A machine-learned model estimated all of the following values to approximate the stated functional; they are not calculations or measurements. Some random noise has been added.

With estimated hybrid DFT (HSE06), the interstitial detachment energy (cost of moving the added interstitial far from the cluster, all species neutral) for diamond cubic Si (Fd-3m) containing a single sodium interstitial attached to the vacancy-centred Ge3V cluster is 2.2 eV.
For reference, the estimated hybrid DFT (HSE06) binding energy Eb (positive = bound) for neutral pair from neutral constituents for the (W_{i} + V_{Si}) complex in zinc-blende Si0.5Ge0.5 (ordered mixed crystal) is about 2.1 eV.
Question: For a complex of Mn on a lattice site and the Zn interstitial in diamond cubic Si, what is the E_b for neutral pair from neutral constituents (> 0 is attractive) in estimated hybrid DFT (HSE06)? Answer: about 2.1 eV.
Density functional theory with estimated hybrid DFT (HSE06) puts the neutral-interstitial binding energy for the defect in diamond cubic Si (Fd-3m) made by adding a single iron interstitial to the Mg2V complex at about 2.1 eV.
Turning to the zinc interstitial held at a vacancy decorated with two As on adjacent substitutional sites in silicon (remark: all defects neutral), the estimated hybrid DFT (HSE06) stepwise interstitial binding energy amounts to 4.8 eV.
The entry for N on Si's site next to interstitial C in diamond cubic Si (Fd-3m) records the estimated hybrid DFT (HSE06) association energy (positive = bound) for neutral pair from neutral constituents as 2.4 eV.
Using estimated hybrid DFT (HSE06), we find that the Eb (energy cost of separating the pair) for neutral pair from neutral constituents for an Au–Ca defect pair (Au_i–Ca_Ge) in α-Ge is 2.8 eV.
In the estimated hybrid DFT (HSE06) description of the dopant-decorated vacancy BC3V in diamond cubic Si (Fd-3m) (remark: all defects neutral), the total vacancy-dopant binding energy is 2.47 eV.
What does estimated hybrid DFT (HSE06) give for the association energy (neutral defects, positive if bound) of the $\mathrm{Cr_{i}}$–$\mathrm{Pt_{i}}$ complex in zinc-blende SiGe (an ordered alloy)? 1.46 eV.
With exchange and correlation described by estimated hybrid DFT (HSE06), the complex binding energy for neutral defects (positive if bound) for a vacancy of Ge next to interstitial C in zinc-blende SiGe (F-43m, an ordered alloy) is about 3.7 eV.
In the estimated hybrid DFT (HSE06) description of a substitutional Pd atom paired with Zn in an interstitial position in elemental silicon, the pair binding energy (neutral defects, positive means attraction) is about 1.7 eV.
In the case of the B-Pd pair (B_Si–Pd_i) in zinc-blende GeSi (chemically ordered alloy), the complex binding energy (neutral pair from neutral constituents, energy cost of separating the pair) from estimated hybrid DFT (HSE06) is 0.86 eV.
